Machine-learning estimates for real and hypothetical materials:

ML-RPBE predicts that the (201) monoclinic Rh2Si3Bi surface in P2/m has a N adsorption energy (RPBE) of 0.2 eV.
ML-r²SCAN+rVV10 gives GaTe monolayer on a NbN (100) electrode an unrelaxed work of separation W_sep of 0.9 J/m2.
ML-hybrid DFT (HSE06) gives the (01-12) surface of CuMnO2 in R-3m (from the bulk band edges) an E_vac − E_VBM of 5.6 eV.
ML-hybrid DFT (HSE06) gives cubic Zn2Co3RePS7 in P-43m an estimated bandgap energy of 1.5 eV.
an ML model of the study of a defect (r²SCAN, against HSE06's band edges) predicts that H_i in orthorhombic Y2TiO5 in Pnma (remark: further charges may be stable) has a defect formation energy at mid-gap under the most favorable growth conditions of 0.6 eV.
ML-r²SCAN+rVV10 with HSE06 band edges gives SrTiN2 (001) (P4/nmm) covered by Na3Sb (10-10) (P6_3/mmc) a ΔEv (Na3Sb relative to SrTiN2) of 0.5 eV.
ML-r²SCAN+rVV10 predicts that GaSe monolayer on an As (0001) electrode has an unrelaxed work of separation W_sep of 0.2 J/m2.
ML-DFT (r2SCAN) gives Ir in Au at 750 K a free energy of solute segregation to grain boundaries of -0.1 eV.